Machine-learning estimates, not calculations

| Compound | Symmetry | Case | Functional | Remark | Result |
|---|---|---|---|---|---|
| wurtzite BeO | - | Na_Be-K_i complex | ML-estimated HSE06 | - | binding energy for Na_Be(-1) + K_i(+1) → Na_Be–K_i(0) 0.99 eV |
| hexagonal La2O3 | - | P substituting for La next to a Ni atom at an interstitial site | estimated HSE06 | shallow levels aren't counted | -3/-4 level, VBM-referenced 4.98 eV |
| β-Si3N4 | - | Lu on the Si sublattice with one Si atom in place of a host N atom as its nearest neighbour | ML-HSE06 | - | binding energy (attraction positive) for Lu_Si(0) + Si_N(+2) → Lu_Si–Si_N(+2) 3.54 eV |
| zinc-blende CdTe | F-43m | Mo at a Cd site paired with Sb replacing a Cd atom | ML-HSE06 | shallow levels aren't counted | +2/+1 level below the conduction band minimum 1.04 eV |
| ZrO2 | - | +3 state of Co(i), monoclinic | surrogate r2SCAN | - | migration barrier 3.37 eV |
| zinc-blende ZnS | F-43m | interstitial Fe next to interstitial O | ML-HSE06 | - | binding energy when E_F lies at the conduction band's bottom 0.4 eV |
| quartz-type GeO2 | - | complex of an interstitial Fe atom and Cl substituting for O at nearest-neighbour separation | estimated HSE06 | shallow levels aren't counted | (+3/+2) level measured from the valence band maximum 1.46 eV |
| α-quartz SiO2 | - | substitutional Br on the O site paired with N occupying one O site at nearest-neighbour distance | estimated HSE06 | shallow levels aren't counted | distance of the +1/0 level below the conduction band 5.46 eV |
| zinc-blende InP | F-43m | interstitial Mn atom directly beside a vacant In site | surrogate HSE06 | - | defect-pair binding energy for v_In(-1) + Mn_i(+1) → v_In–Mn_i(0) 2.53 eV |
| monoclinic Ga2O3 | - | Cu_Ga substitutional defect adjacent to Cl at an interstitial site | estimated HSE06 | - | binding energy for Cu_Ga(+1) + Cl_i(+1) → Cu_Ga–Cl_i(+2) 0.56 eV |
| Ge | Fd-3m | P hopping via vacancies, diamond-cubic, on Ge's site, paired with a vacancy of Ge, charge 0 | estimated HSE06 | - | migration enthalpy 1.25 eV |
| anatase TiO2 | - | C on O's site next to interstitial Na | ML-estimated HSE06 | - | fixed-charge binding energy (q = +5) -0.23 eV |
| HfO2 | - | Si in interstitial configuration, q = 0, monoclinic | ML-r2SCAN | - | diffusion barrier 2.24 eV |
| cubic GaAs | - | one C atom in an interstitial position directly beside the Ga-on-As substitution | ML-estimated HSE06 | shallow levels aren't counted | thermodynamic -1/-2 level above the valence band 1.14 eV |
| silicon | - | In on the Si site paired with interstitial Mn | ML-estimated HSE06 | shallow levels aren't counted | transition level above valence band (+1/0) 0.84 eV |
| wurtzite AlN | - | Se_N-Si_N complex | surrogate HSE06 | - | binding energy for Se_N(+1) + Si_N(0) → Se_N–Si_N(+1) 0.35 eV |
| cubic diamond (C) | - | P_C-Na_i complex | estimated HSE06 | shallow levels aren't counted | ε(0/-1) referenced to the valence band edge 4.95 eV |
| SiC | F-43m | interstitial Re atoms in the +1 charge state, 3C | ML-r2SCAN | - | migration energy 2.21 eV |
| cubic In2O3 | - | O_i defect immediately neighbouring Be on the In sublattice | ML-predicted HSE06 | - | binding energy (positive if they attract) (between neutral defects) 1.43 eV |
| Co | P63/mmc | Sb_Co–V_Co pair, hcp | surrogate r2SCAN | - | migration enthalpy 0.9 eV |
| bulk 2H-WS2 | - | Li at a site normally held by W next to Ta occupying one W site | estimated HSE06 | - | pair binding energy (Li_W(-2) + Ta_W(-1) → Li_W–Ta_W(-3)) -0.76 eV |
| SnO2 | - | Te(O) diffusing via V(O), q = 0, rutile | ML-predicted HSE06 | - | activation energy for migration 3.41 eV |
| BN | F-43m | Re_B substitutional defect as a nearest neighbour of the Ni_i defect | ML-estimated HSE06 | - | binding energy (positive if they attract) (Re_B(-1) + Ni_i(-1) → Re_B–Ni_i(-2)) 2.15 eV |
| wurtzite ZnO | - | S on O's site next to interstitial Co | ML-predicted HSE06 | - | binding energy evaluated at mid-gap 0.08 eV |
| α-Al2O3 | - | Hf on Al's site next to Li on Al's site | estimated HSE06 | - | pair binding energy (Hf_Al(+1) + Li_Al(-1) → Hf_Al–Li_Al(0)) 0.96 eV |
| HfSiO4 | I41/amd | P_Si substitutional defect immediately neighbouring a single Br atom replacing O | ML-HSE06 | shallow levels aren't counted | ε(0/-2) referenced to the valence band edge 5.89 eV |
| Hf0.5Zr0.5O2 in hafnia's polar orthorhombic form, with Hf and Zr in alternate (001) planes | - | Ti_Zr-Y_Zr complex | estimated HSE06 | shallow levels aren't counted | transition level above valence band (0/-1) 0.72 eV |